Estimates, from a fitted model

compound | ML-estimated band gap [eV]
Na2ScCuF6.44Cl0.56 | 3.5
Ag1 As2 B3 Se2 | 1.7
K5 Li3 Te7 Zn3 | 2.5
In$_{0.9}$Ga$_{0.1}$N | 1.1
LiNb0.2Ta0.8O3 | 4.2
Cd2 Hg3 In2 Te8 | 0.8
Cs2GeP2 | 1.7
O6 Os1 Sr2 Zn1 | 0.9
Rb2ZrCu2S4 | 2.3
Cu$_{2.09}$Zn$_{1.06}$Ge$_{0.9025}$Si$_{0.0475}$Se$_4$ | 1.4
Ba2S7Sb2 | 2.3
TlCl$_{0.95}$F$_{0.05}$ | 3.4
Li2 S3 Zn2 | 3.8
Cd1 Sb2 | 0.58
AgTm0.05Nd0.95S3 | 1.7
MnS$_{0.02}$Se$_{0.98}$ (Fm-3m) | 2.5
Y$_2$InNb$_{0.95}$Ta$_{0.05}$O$_7$ (Fd-3m) | 4.0
Li1 S1 | 2.2
Mn$_{0.4}$Pt$_{1.6}$AlAsO$_8$ | 2.0
Ba2 Ga4 Ge2 Nd2 S15 | 3.0
Ce1 O6 Rb8 | 2.9
Cu$_{2.8}$Pb$_{0.2}$NO$_{0.396}$ | 1.2
TiAg4Se4 | 1.3
I11 O5 | 1.4